Machine-learning estimates, not calculations

orthorhombic WTe2(001) grown on tetragonal Ni2B(101) by ML-estimated r²SCAN+rVV10 → interface separation energy 1.1 J/m2
tetragonal K2UO4(001) grown on tetragonal BaTiO3(100) by ML-estimated r²SCAN+rVV10 → interface separation energy 0.69 J/m2
R3m GeTe(11-20) on Fm-3m TbN(100) by ML-estimated r²SCAN+rVV10 → interface separation energy 0.81 J/m2
I4/m Ta4N5(001) on P21/m Nb2Se3(10-1) by ML-estimated r²SCAN+rVV10 → interface separation energy 1.14 J/m2
cubic Al(110) grown on cubic TiIr3(100) by ML-estimated r²SCAN+rVV10 → interface separation energy 5.59 J/m2
P6/mmm AlB2(0001) on Fm-3m ZrB12(110) by ML-estimated r²SCAN+rVV10 → interface separation energy 3.06 J/m2
hexagonal TiB2(10-11) grown on TiSi2(010) (Fddd) by ML-estimated r²SCAN+rVV10 → interface separation energy 3.02 J/m2
Mo(110) on top of 4H-structured SiC(11−20) by ML-estimated r²SCAN+rVV10 (remark: this method failed its lab check) → work of interfacial separation per unit area 4.11 J/m2
hexagonal MoN(10-11) grown on orthorhombic LaOS(110) by ML-estimated r²SCAN+rVV10 (remark: this method failed a lab check: work of separation) → interface separation energy 2.04 J/m2
Pm-3n Nb3Ge(110) on Pnma MoGe2(101) by ML-estimated r²SCAN+rVV10 → interface separation energy 4.06 J/m2
Fm-3m PbTe(100) on R-3m CdCl2(0001) by ML-estimated r²SCAN+rVV10 → interface separation energy 0.22 J/m2
cubic ScAl3(100) grown on orthorhombic Te2SO7(010) by ML-estimated r²SCAN+rVV10 (remark: this method failed a lab check: work of separation) → interface separation energy 0.87 J/m2
Fm-3m PbTe(110) on P213 RuSi(100) by ML-estimated r²SCAN+rVV10 → interface separation energy 1.32 J/m2
Pm-3m LuMg(110) on Pm-3m YB6(110) by ML-estimated r²SCAN+rVV10 → interface separation energy 3.45 J/m2
Cu(001) on top of WSi2(001) by ML-estimated r²SCAN+rVV10 (remark: this method has passed no lab check, and failed one on pairs that react) → work of interfacial separation per unit area 3.38 J/m2
R-3m AgInO2(01-12) on P212121 BeO2H2(001) by ML-estimated r²SCAN+rVV10 → interface separation energy 1.11 J/m2
cubic NiSi2(111) grown on tetragonal Zr2Si(101) by ML-estimated r²SCAN+rVV10 → interface separation energy 3.35 J/m2
cubic ErMg(110) grown on cubic CaF2(111) by ML-estimated r²SCAN+rVV10 (remark: this method failed a lab check: work of separation) → interface separation energy 0.62 J/m2
cubic Ag(110) grown on rhombohedral Bi(01-12) by ML-estimated r²SCAN+rVV10 → interface separation energy 1.25 J/m2
hexagonal Mo2GaC(0001) grown on tetragonal MgF2(101) by ML-estimated r²SCAN+rVV10 (remark: this method failed a lab check: work of separation) → interface separation energy 1.14 J/m2
monoclinic NbTe2(20-1) grown on rhombohedral SbI3(0001) by ML-estimated r²SCAN+rVV10 (remark: this method failed a lab check: work of separation) → interface separation energy 0.23 J/m2
orthorhombic ZrSi(001) grown on hexagonal Er(10-10) by ML-estimated r²SCAN+rVV10 → interface separation energy 2.71 J/m2
P-6m2 WN(0001) on Pm-3m NdZn(111) by ML-estimated r²SCAN+rVV10 → interface separation energy 3.97 J/m2
hexagonal Cd(0001) grown on monoclinic ScTaO4(010) by ML-estimated r²SCAN+rVV10 (remark: this method failed a lab check: work of separation) → interface separation energy 0.52 J/m2
orthorhombic CaAg(001) grown on hexagonal Hf(10-10) by ML-estimated r²SCAN+rVV10 → interface separation energy 2.1 J/m2
cubic ScRh3(110) grown on cubic CuCl(100) by ML-estimated r²SCAN+rVV10 (remark: this method failed a lab check: work of separation) → interface separation energy 2.29 J/m2
cubic PbSe(111) grown on hexagonal CdS(11-20) by ML-estimated r²SCAN+rVV10 → interface separation energy 0.42 J/m2
F-43m CdS(110) on F-43m GaAs(100) by ML-estimated r²SCAN+rVV10 → interface separation energy 0.9 J/m2
trigonal CaMg2Sb2(0001) grown on cubic HoN(100) by ML-estimated r²SCAN+rVV10 → interface separation energy 0.88 J/m2
tetragonal TiAl(101) grown on cubic TbMg(100) by ML-estimated r²SCAN+rVV10 → interface separation energy 2.56 J/m2
Fm-3m Cs2ZrCl6(110) on P2/c Lu2WO6(001) by ML-estimated r²SCAN+rVV10 → interface separation energy 0.6 J/m2
hexagonal Ti3Se4(11-20) grown on cubic MgCu2(100) by ML-estimated r²SCAN+rVV10 → interface separation energy 1 J/m2